Y5Nb2Bi [I4/mcm] by ML-r2SCAN => plasma frequency 2.02 eV